Estimated by a model fitted to DFT

- R-3m Sr3P2O8(0001) on Immm CsS(010): estimated r2SCAN+rVV10 ideal work of separation 0.27 J m⁻²
- R-3m B(01-12)/P-3m1 Ge2As2Te5(0001) stack: estimated r2SCAN+rVV10 ideal work of separation 2.27 J m⁻²
- R-3m GeSb2Te4(0001)/Fd-3m C(111) stack: estimated r2SCAN+rVV10 ideal work of separation 1.41 J m⁻²
- Pnma Nb2C(100) on R-3c Ti2O3(0001): estimated r2SCAN+rVV10 ideal work of separation 3.73 J m⁻²
- Sr(001)/rhombohedral perovskite-type LaAlO3(11−20) interface: estimated r2SCAN+rVV10 (remark: this method failed a lab check: a work of adhesion's change between two substrates) ideal work of separation 0.92 J m⁻²
- P2_13 RhSi(111)/R-3m YOF(0001) stack: estimated r2SCAN+rVV10 (remark: this method failed a lab check: work of separation) ideal work of separation 0.78 J m⁻²
- Fd-3m TiW(100) [bcc (100)]/Pm-3m HoRh(100) stack: estimated r2SCAN+rVV10 ideal work of separation 4.64 J m⁻²
- P6_3/mmc AuSn(0001)/R-3c Ti2O3(0001) stack: estimated r2SCAN+rVV10 ideal work of separation 1.84 J m⁻²
- Fd-3m YRh2(100)/Pm-3m LuMg(100) stack: estimated r2SCAN+rVV10 ideal work of separation 4.09 J m⁻²
- Pm-3m ThRh3(111) on Fd-3m ZnCr2O4(111): estimated r2SCAN+rVV10 (remark: this method failed a lab check: work of separation) ideal work of separation 2.68 J m⁻²
- Pm-3m Pd3Sn(100)/Pm-3m ZrIr3(100) stack: estimated r2SCAN+rVV10 ideal work of separation 5.26 J m⁻²
- Pm-3m HfRu(100)/Pm-3m YPt3(100) stack: estimated r2SCAN+rVV10 ideal work of separation 5.95 J m⁻²